Properties predicted by machine learning (not calculations)

compound  space group  theory  reflectance (dip in reflectance) [%]
AgBa4ScZn2  P-6m2, #187  ML-r2SCAN+rVV10  43.2